Surrogate-model predictions for possibly hypothetical materials

CaAuZn$_{2}$Si (calcium gold zinc silicide) (space group I4mm, No. 107) | ML-r2SCAN | reflectance (550 nm): 50.4 %
ZnGa4O7 (space group Cmcm) | ML-r2SCAN+U | vibrational free energy (298 K): 41 meV/atom
La$_{2}$SF$_{4}$ (space group P4$_{2}$/mnm, No. 136) | ML-r2SCAN | predicted least direct gap slope with log volume: -4.74 eV
Zr (0001) deposited on Co2Si-type Ni$_{2}$Si (100) | ML-r2SCAN+rVV10 (remark: this method failed a lab check) | contact angle: 2 degrees
Mn5Sn (space group Cmmm) | ML-r2SCAN | rms Fermi velocity: 3.39 ×10⁵ m/s
MnMg$_{3}$GdCa$_{2}$As$_{5}$ (space group P1, No. 1) | ML-HSE06 | predicted least direct gap: 1.45 eV
Sr contact on AlN (0001) | ML-r2SCAN with HSE06 band edges (remark: this method failed a lab check) | hole barrier: 3.76 eV
Sr$_{5}$Al$_{5}$Bi intermetallic (space group P$\bar{6}$m2, No. 187) | ML-r2SCAN | elastic constant (C13): 19 GPa